ML estimates for real and hypothetical materials (not calculations).

[ML-r2SCAN with hybrid band edges] 3C-SiC with an Al₂Sr₂O₅ overlayer (remark: a learned potential made the glass; this method failed a lab check): conduction-band offset ΔE_c (Al₂Sr₂O₅ minus 3C-SiC) = 2.8 eV